formula & space group & functional & remark & ω$_{max}$(Γ) [cm⁻¹] \\
\hline
CuCd2(PO4)2 & P-1 & ML-r2SCAN & without LO-TO splitting & 1116 \\
TlVGaBi$_{9}$O$_{18}$ & Cmcm, orthorhombic & ML-r2SCAN & without LO-TO splitting & 768 \\
Nd3In3Cu2SiSnS14 & P21 & ML-r2SCAN & without LO-TO splitting & 512 \\
Mg$_{14}$CrSb & P-6m2, hexagonal & ML-r2SCAN & without LO-TO splitting & 289 \\
CrMn$_{2}$SiO$_{4}$ & Cm, monoclinic & ML-r²SCAN+U & without LO-TO splitting & 867 \\
Na$_{2}$SnF$_{6}$ & P4$_{2}$/mnm, tetragonal & ML-r2SCAN & without LO-TO splitting & 590 \\
Ca$_{2}$RhIrO$_{6}$ & C2/m, monoclinic & ML-r2SCAN & without LO-TO splitting & 694 \\
In$_{3}$IrO$_{6}$ & R-3, rhombohedral & ML-r2SCAN & without LO-TO splitting & 652 \\
Li2MnSnTe4 & Pc & ML-r2SCAN & without LO-TO splitting & 305 \\
Ba2Mg3CdO6 & P-1 & ML-r2SCAN & without LO-TO splitting & 627 \\
Ba2Nb2O7 & Cmcm & ML-r²SCANh & without LO-TO splitting & 868 \\
AcAuO$_{2}$ & R-3m, rhombohedral & ML-r2SCAN & without LO-TO splitting & 624 \\
Ca10O(PO4)6 & P-6 & ML-r2SCAN & without LO-TO splitting & 1150 \\
HfAs$_{2}$O$_{5}$ & C2/c, monoclinic & ML-HSE06 & without LO-TO splitting & 904 \\
Cs$_{3}$MgPbF$_{9}$ & R3c, rhombohedral & ML-r2SCAN & without LO-TO splitting & 533 \\
Sr$_{4}$GaON$_{3}$ & Pbca, orthorhombic & ML-r2SCAN & without LO-TO splitting & 619 \\